Cs₃TiPb₂Sn₂ (Pmmn, orthorhombic)
functional: ML-r2SCAN+rVV10
magnetic moment: 0.000 μB/atom

MgW2Ir3 (P4/mmm)
functional: ML-r²SCAN
longitudinal elastic wave velocity (vl): 4.96 km s⁻¹

ordered Sn₀.₂₅Ge₀.₂₅Si₀.₅ (I4̄2d, tetragonal)
functional: ML-r²SCAN
Poisson's ratio: 0.217

CaPt₂Sn (R3̄m, rhombohedral)
functional: ML-r²SCAN
650 nm reflectance: 61.6 %

SnYPt₂ (Amm2, orthorhombic)
functional: ML-r²SCAN
unscreened plasma energy (minimum over polarisation directions): 3.18 eV

Sc₂WFeSi₂C (Cm, monoclinic)
functional: ML-r²SCAN
real permittivity ε′ at 633 nm: 5.9

Mg₇Re₇SbPd (I4/mmm, tetragonal)
functional: ML-r²SCAN
solar absorptance of an opaque sample: 44.3 %

Ga5BiSb4 (I4/mmm)
functional: ML-r2SCAN+rVV10
ε2^inter(1.25 eV): 36.5

AgScYS₄ (P4/mbm, tetragonal)
functional: ML-r²SCAN
ZPVE: 34.5 meV atom⁻¹

Ni₂RhPt₃ (Cmmm, orthorhombic)
functional: ML-r²SCAN
transport spin polarization: 13 %

Ca₇Ag₁₀ (R3̄m, rhombohedral)
functional: ML-r²SCAN
interband ε2 averaged over 800–2500 nm: 41.8

BAgO₃ (Pnma, orthorhombic)
functional: ML-r²SCAN
electron DOS effective mass: 3.1 m_0

cubic pyrochlore Sc₂Ge₂O₇
functional: ML-r2SCAN+SOC
spin-splitting parameter α of the conduction band: 0.0000 eV Å

NaHgBr₂ (P1̄, triclinic)
functional: ML-r2SCAN+SOC
r²SCAN energy gap with spin-orbit interaction: 2.57 eV

Mo5TeS6 (Cm)
functional: ML-r²SCAN
ρλ product along the best axis: 32.0 ×10⁻¹⁶ Ω m²

Cu₃TeS₂ (Imm2, orthorhombic)
functional: ML-r2SCAN+rVV10
remark: probably metallic, and in good metals electrons carry most of the heat
minimum lattice thermal conductivity: 0.580 W/m·K